Predictions of a model fitted to DFT for known or invented materials (not simulated directly):

When hexagonal GaN(11-20)/MgSiAs2(001) is calculated with ML-r2SCAN+rVV10 with HSE06 band edges, the conduction offset (film less substrate) is -0.02 eV. We ran ML-r²SCAN on CoNi4In (space group F-43m, #216) and found that its spin polarisation of current is 49 %. When SrBeGe2P4 (space group I-4, #82) is calculated with ML-HSE06, the predicted least direct gap is 1.48 eV. When potassium tin tribromide (space group Pm-3m, #221) is calculated with ML-r2SCAN+rVV10, the predicted least direct gap slope with log volume is 5.29 eV. When Ta5Mn3 (space group P4/mmm, #123) is calculated with ML-r²SCAN, the interband ε2 (0.75 eV) is 21.7. When Zr5Sc5O14 (space group P1) is calculated with ML-r2SCAN + spin-orbit coupling, the r2SCAN gap with the coupling is 0.80 eV. We ran ML-r2SCAN+U and HSE06 on In3Fe6SnPb2O18 (space group P-1, #2) and found that its reflectance below the gap is 0.157. We ran ML-r2SCAN+U on Sr3Co2BiCu3GaO12 (space group Amm2, #38) and found that its distance to the next valence band of its spin is 0.013 eV.